Estimates from a network trained on simulations (not simulated directly).

crystal	space group	system	method	remark	result
Mn2Cr5Co3Ni4Rh6	Pmm2	-	ML-r²SCAN	-	binding energy per atom relative to free atoms (SOC included) 4.50 eV per atom
orthorhombic Sr2Ga4Zn5	Fmmm	-	ML-r²SCAN	-	Fermi-level density of states g(E_F) in the presence of SOC 0.311 per eV per atom
triclinic LaZn8CoB4P2	P1	-	ML-r²SCAN	-	absorption cross section per particle volume (C_abs/V) for a small sphere immersed in water, 700 to 1350 nm 3.36 μm²/μm³
triclinic FrSbClF3	P-1	-	ML-r²SCAN shifted to the HSE06 gap	-	static refractive index n(0) 1.70
PdAl4Si	I41/amd	-	ML-r²SCAN	-	longitudinal sound velocity v_L 6.57 km/s
Y3MoO7	Cmcm	-	ML-r²SCAN+U	-	μ_0M 0.078 T
orthorhombic SrPt4Al8	Pmn21	-	ML-r²SCAN	-	ρλ along the most favorable axis 10.5 ×10⁻¹⁶ Ω m²
tetragonal Ho2Al5Cr3Ge6	P4mm	-	ML-r²SCAN	-	phonon contribution to the Helmholtz free energy (T = 600 K) -135 meV per atom
tetragonal CaMg2Pt2	I4/mmm	-	ML-r²SCAN	-	product of resistivity and mean free path 14.8 ×10⁻¹⁶ Ω m²
monoclinic BaCsSi3	C2/m	-	ML-r²SCAN+rVV10 shifted to the HSE06 gap	-	static refractive index n(0) 2.84
orthorhombic GaVO3	Cmcm	-	ML-r²SCAN+U shifted to the HSE06 gap	-	direct optical absorption onset E_onset at 1 μm⁻¹ 3.63 eV
rhombohedral LiZr2(AsO4)3	R-3c	-	ML-r²SCAN	-	volume per atom 14.8 Å³ per atom
tetragonal Ba2SnO4 (barium orthostannate)	I4/mmm	N-for-O substitution	ML-HSE06	further charges may be stable	(-/0) acceptor level below the conduction band 2.18 eV
LaRh5	P-62m	-	ML-r²SCAN	-	plasmonic quality factor −ε_1/ε_2 at 633 nm 0.51
orthorhombic Cs2PdS2	Immm	-	ML-r²SCAN+rVV10	-	elastic stiffness constant C44 8.3 GPa
amorphous La/K/Ba-doped SiO2 (9 cation % La, 8 cation % K and 7 cation % Ba)	-	-	ML-r²SCAN+rVV10	a learned potential made the glass	average bond length 2.022 angstrom